Rough figures, taken from calculations and perturbed at random.

Approximate HSE06 | La on Zr's site next to interstitial H in ZrSiO4 (I41/amd) | (2-/0) thermodynamic transition level below the conduction band edge | 2.1 eV
For a nearest-neighbor V<sub>O</sub>–H<sub>i</sub> pair in zircon-type HfSiO<sub>4</sub>, we find the approximate HSE06 E<sub>bind</sub> (energy cost of separating the pair) for neutral pair from neutral constituents to be about 1.9 eV.
System: vacancy-mediated Sc diffusion on the Al sublattice in wurtzite AlN (charge state -3); functional: approximate HSE06; migration barrier in the (0 0 1) plane: 2.80 eV.
Based on approximate r2SCAN, the dopant–vacancy binding energy (positive for a bound pair) for vacancy-mediated Pd diffusion on the Ti sublattice in hcp Ti is estimated at about 0.1 eV.
